Approximate values: calculated results with some random noise added.

The approximate HSE06+SOC value of the segregation energy E_seg from the bulk for S substituting for Si in the amorphous Ti0.50(Si,Ge)0.50 contact film on Si0.5Ge0.5 (site 7 with 7 Ti, 2 Ge and 1 Si neighbors, wide sample 3) is -3.11 eV.
With the approximate DFT (r2SCAN) functional, the E_bind for Hf_Al[+1] + V_Al[−2] -> (Hf_Al-V_Al)[−1] (energy cost of separating the pair) for Hf on the Al site adjacent to an Al monovacancy (Hf_Al–V_Al) in theta-aluminium oxide (#12) works out to about 1.05 eV.
Checked the approximate DFT (r2SCAN) segregation energy from bulk Si0.5Ge0.5 for Mg_Ge or Mg_Si at the Si0.5Ge0.5/Si(110) interface (1.19×10¹⁴ per cm²) (remark: another sort of site lies lower; the alloy is an ordered stand-in) and got 0.07 eV.
We report the approximate DFT (r2SCAN) interface segregation energy E_seg with respect to bulk Si for boron occupying Ge or Si lattice sites at the interface of germanium on (111)-oriented silicon (1.95×10¹⁴ per cm²) as about -0.5 eV.
Within approximate hybrid DFT (HSE06), the E_bind for neutral pair from neutral constituents (energy cost of separating the pair) for Ca on Zr's site next to Si on Zr's site in monoclinic ZrO2 (P21/c) (remark: the host may rearrange around Ca_Zr–Si_Zr(0); the host may rearrange around Ca_Zr(0)) comes to 0.9 eV.
The table lists the approximate hybrid DFT (HSE06) metastable (−1/−2) double acceptor level below the conduction band for N on the O site adjacent to N on the O site (N_O–N_O) in A-type lanthanum(III) oxide (remark: a level of N_O–N_O may be missing) as about 2.8 eV.
Checked the approximate r2SCAN+rVV10 with HSE06 band edges VBM of the film relative to the substrate for Ba3In2O6(001)/tetragonal GeO2(100) and got 0.75 eV.
Approximate r2SCAN+rVV10 with HSE06 band edges | Pnnm OsP2(010) on R-3c InBO3(10-14) | VBM of the film relative to the substrate | about 1.42 eV
